Estimates for ideal, clean interfaces

Crystal; Method; Remark; Work of separation W_sep [J/m²]
TiN(001) deposited on CuAl2-type Ta₂Si(101); ML-estimated r²SCAN+rVV10; this method has passed no lab check, and failed one on pairs that react; 3.01
LaCd(110) (Pm-3m) on LaMg(100) (Pm-3m); ML-estimated r²SCAN+rVV10; -; 1.5